Predictions of a model fitted to DFT for known or invented materials

non-crystalline As46Sb17La37 | ML-r2SCAN+rVV10 (remark: a learned potential made the glass) | E 47.7 GPa
non-crystalline 48.1Al2O3–31.1SiO2–20.7HfO2 (mol%) | ML-r2SCAN+rVV10 (remark: a learned potential made the glass) | E 132 GPa
amorphous Sc53Ti32La15 oxide | ML-r2SCAN+rVV10 (remark: a learned potential made the glass) | E 122 GPa
amorphous Hf40Al27Y18Sc15 oxide | ML-r2SCAN+rVV10 (remark: a learned potential made the glass) | E 140 GPa
amorphous Sb25S3Se53Ge19 | ML-r2SCAN+rVV10 (remark: a learned potential made the glass) | E 19.7 GPa
amorphous Mo56Hf44 oxynitride with 5% N | ML-r2SCAN+rVV10 (remark: a learned potential made the glass) | E 77 GPa
amorphous Si75Al9Hf9Zr7 oxide | ML-r2SCAN+rVV10 (remark: a learned potential made the glass) | E 72 GPa
non-crystalline Ge11Se80Te9 | ML-r2SCAN+rVV10 (remark: a learned potential made the glass) | E 13.1 GPa
non-crystalline Si0.84Ca0.16O0.583N0.838 | ML-r2SCAN+rVV10 (remark: a learned potential made the glass) | E 151 GPa
non-crystalline 22.7La2O3–34.4SiO2–28.2HfO2–14.7TiO2 (mol%) | ML-r2SCAN+rVV10 (remark: a learned potential made the glass) | E 90 GPa
amorphous Mg32Se32Si36 | ML-r2SCAN+rVV10 (remark: a learned potential made the glass) | E 56 GPa
non-crystalline 64.5Al2O3–11.8P2O5–18.2SiO2–5.5B2O3 (mol%) | ML-r2SCAN+rVV10 (remark: a learned potential made the glass) | E 115 GPa
amorphous Zr43Ge29P24Si4 oxide | ML-r2SCAN+rVV10 (remark: a learned potential made the glass) | E 76 GPa
non-crystalline 78.8SiO2–12.1Al2O3–9.1Na2O (mol%) | ML-r2SCAN+rVV10 (remark: a learned potential made the glass) | E 66 GPa
non-crystalline Ge32Sb37Te31 | ML-r2SCAN+rVV10 (remark: a learned potential made the glass) | E 32.1 GPa
a-Zr63Ni29Hf8 | ML-r²SCAN (remark: a learned potential made the glass; the modulus is about 15% above a fully relaxed glass's) | E 73 GPa
non-crystalline B95H5 (ρ = 2.440 g/cm³) | ML-r2SCAN+rVV10 (remark: a learned potential made the glass) | E 370 GPa
non-crystalline 86SiO2–14PbO (mol%) | ML-r2SCAN+rVV10 (remark: a learned potential made the glass) | E 55 GPa
non-crystalline B36N28C36 (ρ = 3.137 g/cm³) | ML-r2SCAN+rVV10 (remark: a learned potential made the glass) | E 590 GPa
a-Co56Ni18Sc11Si15 | ML-r²SCAN (remark: a learned potential made the glass; the modulus is about 15% above a fully relaxed glass's) | E 139 GPa
non-crystalline 85.7PbO–8Na2O–6.3Al2O3 (mol%) | ML-r2SCAN+rVV10 (remark: a learned potential made the glass) | E 33.9 GPa
non-crystalline 60Ta2O5–25In2O3–15Al2O3 (mol%) | ML-r2SCAN+rVV10 (remark: a learned potential made the glass) | E 101 GPa
amorphous Zn71Al29 oxide | ML-r2SCAN+rVV10 (remark: a learned potential made the glass) | E 98 GPa
non-crystalline Si0.36Al0.33Sr0.31O1.109N0.277 | ML-r2SCAN+rVV10 (remark: a learned potential made the glass) | E 91 GPa